Surrogate-model predictions

{"compound": "Cmc21 K2Se3(010) on Pm-3m TlBr(100)", "method": "ML-estimated r2SCAN+rVV10", "work of separation per unit area [J/m2]": 0.5}
{"compound": "YB-ended YB₂(112̄1) with a Ca(111) overlayer", "method": "ML-estimated r2SCAN+rVV10", "remark": "this method has passed no lab check, and failed one on pairs that react", "interface separation energy [J/m2]": 1.9}
{"compound": "Au₂O₃(110) [Fdd2] deposited on GaP(110) [F4̄3m]", "method": "ML-estimated r2SCAN+rVV10", "work of separation per unit area [J/m2]": 3.2}
{"compound": "LiGa(111) [Fd3̄m] deposited on Hf(0001) [P6₃/mmc]", "method": "ML-estimated r2SCAN+rVV10", "work of separation per unit area [J/m2]": 2.1}
{"compound": "K(100) [Im3̄m] deposited on TbZn(100) [Pm3̄m]", "method": "ML-estimated r2SCAN+rVV10", "work of separation per unit area [J/m2]": 0.8}
{"compound": "NbIr(100) [P4/mmm] deposited on SiO₂(011̄1) [P3₂21]", "method": "ML-estimated r2SCAN+rVV10", "remark": "this method failed a lab check: work of separation", "work of separation per unit area [J/m2]": 2.7}
{"compound": "P4/mmm TiAl(001) on I4/mmm Hf3Te2(001)", "method": "ML-estimated r2SCAN+rVV10", "work of separation per unit area [J/m2]": 1.8}
{"compound": "ZrIr₃(100) [Pm3̄m] deposited on TiC(100) [Fm3̄m]", "method": "ML-estimated r2SCAN+rVV10", "work of separation per unit area [J/m2]": 3.8}